Predictions of a model fitted to DFT for known or invented materials (not first-principles results)

formula, space group, system, method, remark, result
Ge4HfNb3Ti4, #160, -, ML-r2SCAN, -, ħω_p 2.7 eV
Sc3GaGe2B3, I-4m2, "neutral Sc vacancy, Sc-rich", ML-r2SCAN, -, energy of formation 3.6 eV
Pd2SnTi, #225, -, ML-PBEsol, -, electron-phonon resistivity at 300 K 92 μΩ cm
"(Ag,Tc)O_x-inserted amorphous SiO2/HfO2 (inserted cations: 75% Ag, 25% Tc)", -, -, ML-r2SCAN, a learned potential made the glass; this method failed a lab check; the HfO2 is largely crystalline, ΔV_th -0.77 V
AuLa2Rh(110) surface, #225, -, ML-r2SCAN, -, surface energy γ 0.8 J/m^2
Ca2Mg2Cu, R-3m, -, ML-r2SCAN, -, formation energy from the elements 0.0 eV/atom
GdRuSi, #129, -, ML-r2SCAN, -, ħω_p 3.4 eV
Rb3CuO2F2, Immm, (107) surface, ML-r2SCAN+rVV10, -, ionization potential 3.4 eV
Cs4O4SSb4Se3, #2, -, ML-r2SCAN+rVV10, -, conduction-band effective mass 1.1 m_0
La6ThGa12Cu12Pd5, C2/m, -, ML-r2SCAN, -, shear modulus G 39 GPa
BaCu6O4, #52, substitutional chlorine on the oxygen site (Cl_O), ML-HSE06, further charges may be stable, (+1/0) level relative to the valence band maximum 1.3 eV
"interface between PdCu and silicon(110), with interfacial Ca", -, -, ML-r2SCAN, -, interface energy -1.1 J/m^2